Task: estimate the ML-r2SCAN+rVV10 with HSE06 band edges result for ML SnS2 in contact with Ti(0001) (remark: this method failed a lab check).
Answer: electron barrier 1.11 eV